monoclinic Ta₂O₅(111)/trigonal PtS₂(0001) heterostructure by ML-r²SCAN+rVV10 with HSE06 band edges => barrier height for holes going from the film to the substrate -1.97 eV